Estimates, from a fitted model

For each compound: ML-estimated band gap [eV]; ML-estimated total thermal conductivity [W/m·K]; ML-estimated energy of formation [eV/atom]; ML-estimated melting point [K]
TaCu3Se0.62S3.38 | 2.66, 2.65, -0.70, 1400
Al₀.₉In₀.₁P | 2.46, 18.3, -0.73, 2000
Si₀.₀₈₄Ge₀.₈₉₁Sn₀.₀₁₅Pb₀.₀₁ | 0.60, 6.6, 0.00, 930
Ba3InP3 | 1.07, 1.06, -1.09, 1500
BaIn2GeS6 | 2.92, 0.82, -1.08, 1300
Rb3Cr15In6S25 | 1.10, 1.65, -0.89, 1400
Al₀.₈₇O₀.₁₃N | 5.33, 15.5, -1.58, 2200
Lu₀.₅₂Nd₀.₄₈VO₄ | 3.57, 6.3, -3.14, 2000